## monoclinic CrLaOSe₂ (C2/m), at 300 K
ML-r2SCAN results
isotopically pure lattice thermal conductivity: 6 W/(m K)

## monoclinic Rh₃HoO₆ (C2/m), at 300 K
ML-r2SCAN results
isotopically pure lattice thermal conductivity: 20 W/(m K)